Machine-learning estimates, not calculations

I4/mmm Gd2BiO2(101) on I-42d AgGaTe2(101) | ML-r²SCAN+rVV10 (remark: this method failed a lab check: work of separation) | work of separation: 0.83 J/m2
I4/mmm NbGa<sub>3</sub>(001) with a C2/m Ni<sub>3</sub>Sn<sub>4</sub>(100) overlayer | ML-r²SCAN+rVV10 | work of separation: 2.74 J/m2
Fd-3m MgRh<sub>2</sub>O<sub>4</sub>(100) with a Pa-3 PtAs<sub>2</sub>(100) overlayer | ML-r²SCAN+rVV10 | work of separation: 2.18 J/m2
Fm-3m Rh(111) on Fm-3m NaH(100) | ML-r²SCAN+rVV10 (remark: this method failed a lab check: work of separation) | work of separation: 1.32 J/m2